Rough figures, taken from calculations and perturbed at random

1. monoclinic HfO2 (space group P21/c), Nb on Hf's site: approximate HSE transition level above valence band (0/-1) 4.96 eV